Machine-learning estimates, not calculations

At the surrogate r2SCAN+rVV10 level, a P63/mmc Sr (0001)/P63/mcm Ti5Si3 (0001) junction shows a work of separation of 2.02 J m-2. At the surrogate r2SCAN+rVV10 level, a P63/mcm Y5Ge3 (10-10)/I-42d CuInTe2 (110) junction (remark: this method failed a lab check: work of separation) shows a work of separation of 1.87 J m-2. At the surrogate r2SCAN+rVV10 level, Fm-3m Cu(100) on Pnma GeS(100) (remark: this method failed a lab check: work of separation) shows a work of separation of 1.3 J m-2. At the surrogate r2SCAN+rVV10 level, a Pbca HfO2 (010)/Fm-3m RbI (110) junction shows a work of separation of 0.53 J m-2. According to surrogate r2SCAN+rVV10, C2/m Nb2Se(001) on P-3m1 PtTe2(0001) has a work of separation of 0.64 J m-2. According to surrogate r2SCAN+rVV10, a Fm-3m NdSe (100)/P-31m Ta2N (11-2-1) junction has a work of separation of 1.93 J m-2. According to surrogate r2SCAN+rVV10, a Fm-3m SnF3 (100)/F-43m LuNiSb (100) junction has a work of separation of 1.01 J m-2. At the surrogate r2SCAN+rVV10 level, a P4/mmm CuAu (110)/P21/m ZrS3 (001) junction (remark: this method failed a lab check: work of separation) shows a work of separation of 0.62 J m-2. According to surrogate r2SCAN+rVV10, R-3m SrCN2(01-12) on P-4m2 AlInP2(112) [zincblende (110)] has a work of separation of 1.13 J m-2. According to surrogate r2SCAN+rVV10, an I-42d AgAlTe2 (103)/Fm-3m Li2O (111) junction has a work of separation of 0.27 J m-2. According to surrogate r2SCAN+rVV10, a P6/mmm MgB2 (10-11)/Cmcm SrSn (111) junction has a work of separation of 1.23 J m-2. According to surrogate r2SCAN+rVV10, a P4/mbm V3B2 (100)/Fm-3m Rh (110) junction has a work of separation of 6.2 J m-2. According to surrogate r2SCAN+rVV10, a R-3m RbLuS2 (0001)/R-3m Al4C3 (0001) junction has a work of separation of 0.26 J m-2. According to surrogate r2SCAN+rVV10, a P63/mmc Lu (0001)/Fd-3m LaPt2 (111) junction has a work of separation of 3.09 J m-2. According to surrogate r2SCAN+rVV10, an I41/a BaAu2O4 (112)/P21/m HfSe3 (001) junction has a work of separation of 1.18 J m-2. At the surrogate r2SCAN+rVV10 level, a Cmmm Ta5B6 (010)/P4/nmm ZrS (001) junction shows a work of separation of 2.6 J m-2.